Read every value below as a machine-learned estimate of what the stated method would give, not as a calculation or measurement. Some random noise has been added.

The surrogate HSE06 data give the defect-pair binding energy (all species neutral, positive for attraction) for one Fe atom in an interstitial position immediately neighbouring Pt at an interstitial site in wurtzite ZnO as 1.55 eV.
We report the surrogate r2SCAN+rVV10 separation energy per unit area (after relaxation, impurity kept on the side that minimizes the energy) for the Rh(001)/scheelite-type BaWO4(001) junction incorporating 11.1 atoms/nm² of B (remark: this method failed a lab check: a work of adhesion's change between two substrates) as 1.23 J/m2.
The segregation energy (negative when the best interface site is more stable than a site inside the semiconductor) for substitutional N at the boundary between SiGe(001) and a film of Be (remark: an idealized interface), according to surrogate r2SCAN, is -2.7 eV.
Method: surrogate HSE06; property: pair binding strength (energy by which the neutral pair lies below its separate neutral constituents); structure: a single Co interstitial in the first coordination shell of Sc on the Ge sublattice in SiGe, ordered as zinc blende (the real alloy is random); value: 2.2 eV.
Our surrogate HSE06 estimate of the binding energy (drop in energy from two distant neutral defects to one neutral pair) for germanium with Sn on a host lattice site sitting right next to substitutional Ti on the Ge site is 0.1 eV.
Here the binding energy (drop in energy from two distant neutral defects to one neutral pair) for the first-neighbour pair formed by Na at a site normally held by Ge and interstitial Cu in SiGe is given by surrogate HSE06 as 2.73 eV.
For SiGe, ordered as zinc blende (the real alloy is random) with Ag substituting for Ge sitting right next to a single B atom replacing Ge, the binding energy (separated minus paired, all defects neutral) at the surrogate HSE06 level of theory is 0.3 eV.
Question: For one Ru atom in an interstitial position at the LaRh2/SiGe(001) interface (remark: an idealized interface), what is the segregation energy per dopant atom in surrogate r2SCAN? Answer: -2.0 eV.
Entry for the first-neighbour pair formed by the Co interstitial and Si at a site normally held by O in wurtzite BeO: surrogate HSE06 binding energy (drop in energy from two distant neutral defects to one neutral pair) = 5.75 eV.
